Approximate values from a learned model for known or invented materials.

Q: What does ML-r²SCAN+rVV10 with HSE06 band edges give for a Pnma SrRuO3 (100)/P4_2/mnm MgF2 (100) Schottky contact (remark: this method failed a lab check)?
A: The n-type Schottky barrier is 3.65 eV.

Task: estimate the ML-r²SCAN+rVV10 result for Pb (111) deposited on Y-ended YB2 (11−21) (remark: this method failed a lab check).
Answer: ideal work of separation 1.46 J/m2

Q: What does ML-r²SCAN on a learned potential's paths give for diffusion of interstitial Au in AuVO3 [R-3] (ion charge: 1, path: the easiest)?
A: The migration barrier is 0.33 eV.

Q: What does an ML model of the study of a defect (r²SCAN+rVV10, against HSE06's band edges) give for interstitial Ni in Si2P [Cmcm] (remark: further charges may be stable)?
A: The formation energy of the defect with the Fermi level at mid-gap, under growth conditions that favour it is 1.32 eV.

Q: What does ML-r²SCAN give for the (110) surface of Sc6AuC4 [Cmcm]?
A: The surface energy per unit area is 1.51 J/m2.

Task: estimate the ML-r²SCAN+rVV10 with HSE06 band edges result for monolayer ZrSe3 on Au(111) (remark: this method failed a lab check).
Answer: n-type Schottky barrier 0.34 eV

Task: estimate the ML-r²SCAN result for Au2RhSiTe4 [I222].
Answer: bulk modulus B 39.9 GPa

Q: What does ML-r²SCAN+rVV10 with HSE06 band edges give for Fe (110) deposited on SrF2 (110)?
A: The n-type Schottky barrier is 3.24 eV.